Estimated by a model fitted to DFT

Calculations on P63/mmc Er(10-11) on P-6m2 TaN(10-10) with surrogate r2SCAN+rVV10 yield a work of separation W_sep of 3.5 J/m^2. Calculations on ZnTiO3 (10-14) with an InBO3 (10-14) overlayer with surrogate r2SCAN+rVV10 yield a work of separation W_sep of 1.5 J/m^2. Calculations on Mg2Si (110) with a Li3Sb (110) overlayer with surrogate r2SCAN+rVV10 yield a work of separation W_sep of 1.7 J/m^2. With surrogate r2SCAN+rVV10, we obtain for K3P (10-10) with a SrCN2 (01-12) overlayer a work of separation W_sep of 0.3 J/m^2. Calculations on Pnma PtSi(101) on P4/mmm FePt(100) with surrogate r2SCAN+rVV10 yield a work of separation W_sep of 3.9 J/m^2. With surrogate r2SCAN+rVV10, we obtain for CrSb (0001) with a ScPd3 (111) overlayer a work of separation W_sep of 1.9 J/m^2. Calculations on Fd-3m Bi2Ru2O7(100) on R-3m BaGeF6(10-10) with surrogate r2SCAN+rVV10 (remark: this method failed a lab check: work of separation) yield a work of separation W_sep of 0.5 J/m^2. Calculations on tetragonal BaTiO3 (110) with a Ru (10-10) overlayer with surrogate r2SCAN+rVV10 (remark: this method failed a lab check: work of separation) yield a work of separation W_sep of 1.7 J/m^2. Calculations on Na (110) with a LaSe (100) overlayer with surrogate r2SCAN+rVV10 yield a work of separation W_sep of 0.4 J/m^2. Calculations on TiH2 (101) with a Hf (10-10) overlayer with surrogate r2SCAN+rVV10 yield a work of separation W_sep of 3.2 J/m^2. With surrogate r2SCAN+rVV10, we obtain for P-31m Ta2N(0001) on Im-3m Nb(110) a work of separation W_sep of 5.3 J/m^2. With surrogate r2SCAN+rVV10, we obtain for ScPt3 (111) with a Ti5Al2C3 (0001) overlayer a work of separation W_sep of 4.8 J/m^2. Calculations on Nb4O5 (101) with a Rh (100) overlayer with surrogate r2SCAN+rVV10 yield a work of separation W_sep of 3 J/m^2. With surrogate r2SCAN+rVV10, we obtain for the RuAl (110)/Si-terminated RuSi (111) interface (remark: this method has passed no lab check, and failed one on pairs that react) a work of separation W_sep of 3.9 J/m^2. With surrogate r2SCAN+rVV10, we obtain for LaNi2 (100) with a Pt6Si5 (001) overlayer a work of separation W_sep of 3.5 J/m^2. Calculations on P-31c Ti6O(10-10) on Pmmn Cu3Ge(100) with surrogate r2SCAN+rVV10 yield a work of separation W_sep of 3.4 J/m^2. Calculations on Fd-3m YRh2(110) on I41md NbAs(001) with surrogate r2SCAN+rVV10 yield a work of separation W_sep of 4.2 J/m^2. With surrogate r2SCAN+rVV10, we obtain for the Rh (111)/Ti5Si3 (10−10) interface (remark: this method has passed no lab check, and failed one on pairs that react) a work of separation W_sep of 5.7 J/m^2. With surrogate r2SCAN+rVV10, we obtain for cubic TaN (100) with a WB2 (0001) overlayer a work of separation W_sep of 4 J/m^2. Calculations on R-3c Ni3C(10-14) on P63/mmc Be(0001) with surrogate r2SCAN+rVV10 yield a work of separation W_sep of 4.2 J/m^2. Calculations on La2O2Te (103) with a TlInTe2 (211) overlayer with surrogate r2SCAN+rVV10 yield a work of separation W_sep of 0.7 J/m^2. Calculations on the Pb (001)/PtSi (210) interface with surrogate r2SCAN+rVV10 (remark: this method has passed no lab check, and failed one on pairs that react) yield a work of separation W_sep of 1.4 J/m^2. With surrogate r2SCAN+rVV10, we obtain for Bi4Ge3O12 (110) with a RuO2 (100) overlayer (remark: this method failed a lab check: work of separation) a work of separation W_sep of 1.2 J/m^2. With surrogate r2SCAN+rVV10, we obtain for ZnIn2Te4 (100) with a NbP (001) overlayer (remark: this method failed a lab check: work of separation) a work of separation W_sep of 1.8 J/m^2. With surrogate r2SCAN+rVV10, we obtain for NaHF2 (01-12) with a LiI (110) overlayer a work of separation W_sep of 0.4 J/m^2. Calculations on Bi2TeO6 (110) with a LaCuO2 (01-12) overlayer with surrogate r2SCAN+rVV10 yield a work of separation W_sep of 1 J/m^2. Calculations on Pd7Se2 (10-1) with a SrPd5 (10-10) overlayer with surrogate r2SCAN+rVV10 yield a work of separation W_sep of 2.8 J/m^2. Calculations on the Be (0001)/MgO (110) interface with surrogate r2SCAN+rVV10 (remark: this method failed a lab check: a work of adhesion's change between two substrates) yield a work of separation W_sep of 1.8 J/m^2. With surrogate r2SCAN+rVV10, we obtain for Zn2V2O7 (021) with a LaSb (100) overlayer (remark: this method failed a lab check: work of separation) a work of separation W_sep of 1 J/m^2. With surrogate r2SCAN+rVV10, we obtain for AgInS2 (110) with a Co2FeAl (110) overlayer (remark: this method failed a lab check: work of separation) a work of separation W_sep of 2 J/m^2. Calculations on Gd3BiO3 (001) with a NaCl (110) overlayer with surrogate r2SCAN+rVV10 yield a work of separation W_sep of 0.6 J/m^2. With surrogate r2SCAN+rVV10, we obtain for Ba2Bi2O5 (10-1) with a VB (010) overlayer (remark: this method failed a lab check: work of separation) a work of separation W_sep of 2.3 J/m^2.